We used a machine-learned model to estimate what the named method would give for every value below; these are not calculations or measurements. Some random noise has been added.

Modelling an interstitial F atom added to the dopant-decorated vacancy Al2V in α-Ge with estimated DFT-HSE06, one finds that the sequential binding energy (energy with which the preformed neutral cluster holds one further neutral interstitial) is 3.2 eV.
For In on Ge's site next to N on Ge's site in diamond-cubic Ge (Fd-3m), we find the estimated DFT-HSE06 binding energy Eb (neutral defects, isolated defects minus complex) to be 1.9 eV.
In this work, the binding energy (positive if they attract) (between neutral defects) for a C–La defect pair (C<sub>i</sub>–La<sub>Si</sub>) in diamond cubic silicon (Fd-3m, No. 227) at the estimated DFT-HSE06 level is 1.41 eV.
Next is a single Ti interstitial trapped by a vacant site bordered by two Zn in substitutional positions in diamond-cubic germanium (No. 227), where estimated DFT-HSE06 puts the trapping energy (energy released when the neutral cluster binds one more neutral interstitial) at about 2.2 eV.
Entry for a complex of Ge-site Mg and Ge-site Zr in zinc blende Si<sub>0.5</sub>Ge<sub>0.5</sub> (atomically ordered alloy): estimated DFT-HSE06 binding energy (positive if they attract) (between neutral defects) = 1.3 eV.
Based on estimated DFT-HSE06, the trap binding energy (last interstitial only, all species neutral, positive if trapped) for an interstitial Cu atom attached to a cluster of three C substituted next to a vacancy in diamond-cubic germanium is estimated at 3.4 eV.
Turning to the bismuth–niobium complex (Bi_{Ge}–Nbᵢ) in diamond-cubic Ge (Fd3̄m), the estimated DFT-HSE06 binding energy E_b for neutral pair from neutral constituents (energy cost of separating the pair) amounts to 0.21 eV.
In this work, the binding energy (positive if they attract) (between neutral defects) for Ba on Si's site next to Be on Ge's site in zinc-blende SiGe (F-43m, an ordered alloy) at the estimated DFT-HSE06 level is 1.7 eV.
Here the binding energy (positive if they attract) (between neutral defects) for Y on Ge's site next to interstitial F in diamond-cubic Ge (Fd-3m) is given by estimated DFT-HSE06 as 1.87 eV.
For the complex binding energy (positive = bound) for neutral defects for Re on Ge's site next to interstitial Au in zinc-blende SiGe (F-43m, an ordered alloy), the estimated DFT-HSE06 value is 1.3 eV.
